Neural-network predictions (not first-principles results):

We ran an ML model of a dielectric-dependent hybrid with spin–orbit coupling on KTa0.75Nb0.25O3/CaZr0.5Ge0.5O3 on SrTiO3(001) (remark: this method failed a lab check) and found that its ΔE_c (CaZr0.5Ge0.5O3 relative to KTa0.75Nb0.25O3) is 2.87 eV.

When BaSnO3/SrZr0.75Hf0.25O3 on Ba0.5Sr0.5HfO3(001) is calculated with an ML model of a dielectric-dependent hybrid with spin–orbit coupling (remark: this method failed a lab check), the ΔE_c (SrZr0.75Hf0.25O3 relative to BaSnO3) is 2.97 eV.

We ran an ML model of a dielectric-dependent hybrid with spin–orbit coupling on a β-AlGaO3/β-Ga2O3 heterostructure, pseudomorphic on β-Al1.25In0.25Ga0.5O3(001) (remark: this method failed a lab check) and found that its ΔE_c (β-Ga2O3 relative to β-AlGaO3) is -0.96 eV.

We ran an ML model of a dielectric-dependent hybrid with spin–orbit coupling on a CaZrO3/BiScO3 heterostructure, pseudomorphic on KTaO3(001) (remark: this method failed a lab check) and found that its ΔE_c (BiScO3 relative to CaZrO3) is -1.30 eV.

We ran an ML model of a dielectric-dependent hybrid with spin–orbit coupling on a Bi0.5Y0.5ScO3/KTaO3 heterostructure, pseudomorphic on BiAl0.25Sc0.75O3(001) (remark: this method failed a lab check) and found that its ΔE_c (KTaO3 relative to Y0.5Bi0.5ScO3) is -1.41 eV.

When a NaSb0.75Ta0.25O3/AgNbO3 heterostructure, pseudomorphic on SrTiO3(001) is calculated with an ML model of a dielectric-dependent hybrid with spin–orbit coupling (remark: this method failed a lab check), the ΔE_c (AgNbO3 relative to NaTa0.25Sb0.75O3) is -0.65 eV.

When LaScO3/BaSnO3 on PrScO3(001) is calculated with an ML model of a dielectric-dependent hybrid with spin–orbit coupling (remark: this method failed a lab check), the ΔE_c (BaSnO3 relative to LaScO3) is -3.33 eV.

When β-Ga2O3/β-Al0.75In0.5Ga0.75O3 on β-In0.25Ga1.75O3(001) is calculated with an ML model of a dielectric-dependent hybrid with spin–orbit coupling (remark: this method failed a lab check), the ΔE_c (β-Al0.75In0.5Ga0.75O3 relative to β-Ga2O3) is 0.15 eV.

When an Ag0.5K0.5TaO3/KNbO3 heterostructure, pseudomorphic on La0.5Bi0.5Al0.5Sc0.5O3(001) is calculated with an ML model of a dielectric-dependent hybrid with spin–orbit coupling (remark: this method failed a lab check), the ΔE_c (KNbO3 relative to K0.5Ag0.5TaO3) is -0.79 eV.

When a SrSnO3/AgNb0.5Ta0.5O3 heterostructure, pseudomorphic on K0.5Na0.5NbO3(001) is calculated with an ML model of a dielectric-dependent hybrid with spin–orbit coupling (remark: this method failed a lab check), the ΔE_c (AgTa0.5Nb0.5O3 relative to SrSnO3) is -0.61 eV.

We ran an ML model of a dielectric-dependent hybrid with spin–orbit coupling on SrSnO3/CaHfO3 on GdScO3(001) (remark: this method failed a lab check) and found that its ΔE_c (CaHfO3 relative to SrSnO3) is 2.55 eV.

When a BaGe0.5Ti0.5O3/BiInO3 heterostructure, pseudomorphic on KTaO3(001) is calculated with an ML model of a dielectric-dependent hybrid with spin–orbit coupling (remark: this method failed a lab check), the ΔE_c (BiInO3 relative to BaTi0.5Ge0.5O3) is 0.10 eV.

When a Sr0.5Ba0.5ZrO3/Na0.5K0.5NbO3 heterostructure, pseudomorphic on PrScO3(001) is calculated with an ML model of a dielectric-dependent hybrid with spin–orbit coupling (remark: this method failed a lab check), the ΔE_c (K0.5Na0.5NbO3 relative to Ba0.5Sr0.5ZrO3) is -2.10 eV.

When a PbSnO3/Ba0.5Sr0.5Zr0.75Sn0.25O3 heterostructure, pseudomorphic on BiGaO3(001) is calculated with an ML model of a dielectric-dependent hybrid with spin–orbit coupling (remark: this method failed a lab check), the ΔE_c (Ba0.5Sr0.5Zr0.75Sn0.25O3 relative to PbSnO3) is 1.90 eV.

We ran an ML model of a dielectric-dependent hybrid with spin–orbit coupling on a β-Al1.25In0.25Ga0.5O3/β-AlGa0.75In0.25O3 heterostructure, pseudomorphic on β-Al1.25In0.25Ga0.5O3(010) (remark: this method failed a lab check) and found that its ΔE_c (β-AlIn0.25Ga0.75O3 relative to β-Al1.25In0.25Ga0.5O3) is -0.13 eV.

When La0.5Y0.5ScO3/PbHfO3 on BaTiO3(001) is calculated with an ML model of a dielectric-dependent hybrid with spin–orbit coupling (remark: this method failed a lab check), the ΔE_c (PbHfO3 relative to La0.5Y0.5ScO3) is -2.50 eV.

We ran an ML model of a dielectric-dependent hybrid with spin–orbit coupling on LaInO3/SrHf0.25Ti0.75O3 on PbSn0.5Ti0.5O3(001) (remark: this method failed a lab check) and found that its ΔE_c (SrHf0.25Ti0.75O3 relative to LaInO3) is -1.44 eV.

We ran an ML model of a dielectric-dependent hybrid with spin–orbit coupling on a SrSnO3/La0.5Bi0.5In0.5Y0.5O3 heterostructure, pseudomorphic on LaYO3(001) (remark: this method failed a lab check) and found that its ΔE_c (La0.5Bi0.5In0.5Y0.5O3 relative to SrSnO3) is 1.52 eV.

We ran an ML model of a dielectric-dependent hybrid with spin–orbit coupling on a SrGeO3/CaSnO3 heterostructure, pseudomorphic on NdGaO3(001) (remark: this method failed a lab check) and found that its ΔE_c (CaSnO3 relative to SrGeO3) is 2.22 eV.

When a K0.5Ag0.5Nb0.75Sb0.25O3/SrSnO3 heterostructure, pseudomorphic on CaZrO3(001) is calculated with an ML model of a dielectric-dependent hybrid with spin–orbit coupling (remark: this method failed a lab check), the ΔE_c (SrSnO3 relative to K0.5Ag0.5Nb0.75Sb0.25O3) is 0.71 eV.

When a β-In0.5Al1.5O3/β-Ga1.5In0.5O3 heterostructure, pseudomorphic on β-Ga2O3(010) is calculated with an ML model of a dielectric-dependent hybrid with spin–orbit coupling (remark: this method failed a lab check), the ΔE_c (β-In0.5Ga1.5O3 relative to β-Al1.5In0.5O3) is -1.31 eV.

We ran an ML model of a dielectric-dependent hybrid with spin–orbit coupling on β-AlIn0.25Ga0.75O3/β-Al0.25In0.5Ga1.25O3 on β-Al0.5Ga1.5O3(010) (remark: this method failed a lab check) and found that its ΔE_c (β-Al0.25In0.5Ga1.25O3 relative to β-AlIn0.25Ga0.75O3) is -0.97 eV.

We ran an ML model of a dielectric-dependent hybrid with spin–orbit coupling on Sr0.5Ca0.5TiO3/Na0.5Ag0.5TaO3 on LSAT(001) (remark: this method failed a lab check) and found that its ΔE_c (Na0.5Ag0.5TaO3 relative to Sr0.5Ca0.5TiO3) is 0.11 eV.

We ran an ML model of a dielectric-dependent hybrid with spin–orbit coupling on BiScO3/BiAl0.25Sc0.75O3 on SrTiO3(001) (remark: this method failed a lab check) and found that its ΔE_c (BiAl0.25Sc0.75O3 relative to BiScO3) is -0.16 eV.